Estimates, from a fitted model

# ML-estimated band gap [eV]
Cs₁.₉₂K₀.₀₈AgBiBr₆: 2.14
Sr₆TiGe₁₂N₄O₂₆: 3.91
MoSe₁.₇₇S₀.₂₃: 1.57
Ge₀.₂Si₀.₈O₂: 7.33
Ce₃EuAl₆Ge₆C₁₀: 1.00
LaCo₀.₀₆Zn₀.₉₄AsO: 1.36
BaTe0.94Se0.06: 3.16
BaZnSe2: 2.68